Estimates from a network trained on simulations for materials that may not exist (not first-principles results).

ML-DFT-r2SCAN run on MgWSi(010) surface (space group No. 63) finished: work function Φ = 3.1 eV
ML-r²SCAN+U run on FeSn3F15 (space group No. 167), calculated at 300 K finished: lattice thermal conductivity without isotope scattering = 4 W m-1 K-1
ML-DFT-r2SCAN run on V8W5Ir3 (space group No. 47) finished: shear modulus μ = 128 GPa
ML-HSE06 with spin–orbit coupling run on Al0.5625Ga0.4375As0.9375Sb0.0625/In0.5Al0.5P on GaAs(001) (remark: this method failed a lab check) finished: conduction band discontinuity ΔEc (positive if higher in In0.5Al0.5P) = -0.2 eV
ML-r²SCAN+rVV10 with HSE06 band edges run on K(110)–rutile-type SiO2(110) interface finished: n-type Schottky barrier = 2.1 eV
ML-DFT-HSE06 run on palladium tetrafluoride (space group No. 43), interstitial H atom (remark: further charges may be stable) finished: (+/0) CTL above the VBM = 1.2 eV
ML-DFT-r2SCAN run on Sc8Al7In8Se (space group No. 215) finished: bulk resistivity at room temperature = 61 μΩ cm
ML-r²SCAN with HSE06 band edges run on ZnRh2Se4 (space group No. 227), Mn dopant on a Rh site (remark: further charges may be stable) finished: (0/−) CTL above the VBM = 0.8 eV
ML-DFT-r2SCAN run on Ag3AuF8(001) surface (space group No. 21) finished: γ_surf = 0.2 J m-2
ML-DFT-r2SCAN run on largely disordered CaMg electrode on HfSiO4, with 2 interfacial O atoms per nm² (remark: a learned potential made the glass) finished: unrelaxed Wad = 2.5 J m-2
ML-DD-RSH-CAM with spin-orbit coupling run on Dy2Mg8S11 (space group No. 8) (remark: 4f levels left out) finished: predicted electronic band gap = 3.9 eV
ML-r²SCAN+rVV10 run on Pnma SnSe(100) on I-42d CuGaS2(103) (remark: this method failed a lab check) finished: separation work = 0.5 J m-2
ML-r²SCAN+rVV10 run on MgAg(110) [Pm-3m] on a ZnO(10-10) [P6_3mc] substrate (remark: this method failed a lab check) finished: separation work = 1.7 J m-2
ML-r²SCAN+rVV10 run on Tl6GeCl8 (space group No. 225) finished: electron effective mass = 0.4 m₀
ML-DFT-r2SCAN run on SiO2/HfO2 (amorphous, dipole layer: Mo oxide, cation dose: 3.6×10¹⁴/cm²) (remark: a learned potential made the glass; this method failed a lab check; the HfO2 is largely crystalline) finished: threshold voltage shift = -0.25 V
ML-DFT-r2SCAN run on CoMnS2 (space group I41/a), (001) surface finished: γ_surf = 0.5 J m-2
ML-r²SCAN+rVV10 with HSE06 band edges run on Al(100) [Fm-3m]/La2Zr2O7(110) [Fd-3m] interface (remark: this method failed a lab check) finished: n-type Schottky barrier = 1.4 eV
ML-DFT-HSE06 run on Ti3O3N2 (space group No. 8), interstitial H atom (remark: further charges may be stable) finished: (+/0) CTL above the VBM = 2.9 eV
ML-RPBE run on Ni5CuB2 (space group Immm), (101) surface finished: ΔE_ads(OH) at the RPBE level = -0.3 eV
ML-r²SCAN+rVV10 with HSE06 band edges run on ML SnO contacted by TiTe2 (remark: this method failed a lab check) finished: n-type Schottky barrier = 2.7 eV
ML-r²SCAN+rVV10 with HSE06 band edges run on PbTe(111) [Fm-3m] on top of CuInSe2(110) [I-42d] finished: valence band discontinuity ΔEv (positive if higher in PbTe) = 0.3 eV
ML-DFT-r2SCAN run on AgPH2Se2 (space group No. 12) finished: ε_inf = 5.6
ML-DFT-r2SCAN run on ruthenium metal (space group No. 194), gold dissolved at low concentration finished: solution enthalpy referenced to the pure solute element = 1.5 eV
ML-DFT-r2SCAN run on In3SnPd9O3 (space group Pmmm) finished: formation energy = -0.7 eV per atom
ML-r²SCAN+rVV10 run on amorphous Ta69Al23Ni8 oxide (remark: a learned potential made the glass) finished: elastic modulus (E) = 97 GPa
ML-r²SCAN+rVV10 run on bismuth(III) telluride (space group No. 164), calculated at 300 K finished: lattice thermal conductivity without isotope scattering = 1.8 W m-1 K-1
ML-DFT-r2SCAN run on HfNb3Ag4Bi3Te (space group No. 99) finished: predicted electronic band gap = 0.0 eV
ML-DFT-r2SCAN run on Ti2Pt2C3(10-10) surface (space group No. 194) finished: γ_surf = 1.6 J m-2
ML-HSE06+D3 run on Zn2Hf8O8N12H20BrCl3 (space group No. 1) finished: predicted electronic band gap = 4.5 eV
ML-DFT-HSE06 run on Au3GaO6 (space group No. 2), missing Ga atom (remark: further charges may be stable) finished: (0/−) CTL above the VBM = 1.0 eV
an ML model of a dielectric-dependent hybrid with spin–orbit coupling run on β-Al1.25Ga0.75O3/β-Al0.75Ga1.25O3 on β-AlGaO3(−201) (remark: this method failed a lab check) finished: valence band discontinuity ΔEv (positive if higher in β-Al1.25Ga0.75O3) = -0.2 eV
ML-r²SCAN+rVV10 with HSE06 band edges run on MgF2(110) [P4_2/mnm] on top of NaI(110) [Fm-3m] finished: valence band discontinuity ΔEv (positive if higher in MgF2) = -4.7 eV